Estimated by a model fitted to DFT

At the ML-r²SCAN+rVV10 level, Mo₃Ge(100) on top of CdAs₂O₆(10-12) (remark: this method failed a lab check: work of separation) shows a work of separation of 3.17 J/m². According to ML-r²SCAN+rVV10, Pt(100) on top of HfC(100) has a work of separation of 4.01 J/m². At the ML-r²SCAN+rVV10 level, Ni₃Ge(111) on top of CrSb(0001) shows a work of separation of 2.74 J/m². According to ML-r²SCAN+rVV10, HfIr₃(111) on top of Ta₂GaC(0001) has a work of separation of 5.98 J/m².